According to ML-r2SCAN, K₃NaMg₂Pb₂ [Pm, monoclinic] has an estimated bandgap of 0.07 eV.